Compound  Symmetry  Method  Predicted min. direct gap (incl. SOC) [eV]
NbTl2Ga3C4O15  No. 2  ML-DFT-r2SCAN  3.33